Estimates, from a fitted model

# ML-estimated enthalpy of formation from the elements [eV per atom]; ML-estimated melting temperature [K]; ML-estimated rigidity [gigapascals]
Sr2Yb3H11O9: -1.92, 945, 25.9
Cs4O: -0.68, 511, 1.79
Sn3P2: -0.14, 776, 35.0
SnCl4 (tin tetrachloride): -1.07, 290, 4.60
Ag3As: 0.03, 915, 23.0
ErAl6: -0.26, 1310, 44.0
Hg3P (R-3, #148): 0.03, 500, 10.8
MgO2 (magnesium peroxide): -2.08, 1713, 93
Na0.15K1.85TiSi3O9: -3.01, 1402, 46.6
ScBr3 (scandium bromide): -1.99, 1009, 10.0
Sr3Li4Se5: -1.84, 1600, 28.0
K2BaSn2F10: -3.06, 903, 17.4
NbAl1.75Cu0.25: -0.42, 1732, 93
ScS11: -0.43, 495, 7.3
Ti2Al6Zn4O17: -2.98, 1799, 90
VCl5: -1.08, 319, 5.7